Output of a DFT surrogate for possibly hypothetical materials

At the ML-r2SCAN+rVV10 with HSE06 band edges level, Fm-3m AgBr(100) on Fm-3m K2Te(110), fit 2 shows a valence offset (film less substrate) of -0.27 eV. According to ML-HSE06, a F(S) center in boron thiophosphate [#23] (remark: further charges may be stable) has a transition level above valence band (+1/0) of 1.02 eV.